Surrogate-model predictions

[surrogate hybrid DFT (HSE06)] cubic Y2O3 (Ia-3), K on Y's site next to interstitial N: binding energy (positive if they attract) (between neutral defects) = 3.69 eV
[surrogate hybrid DFT (HSE06)] monoclinic HfO₂ (P2₁/c), interstitial Cr atom adjacent to Mg at the Hf position (Crᵢ–Mg_Hf) (remark: shallow levels aren't counted): transition level below conduction band (-1/-2) = 1.27 eV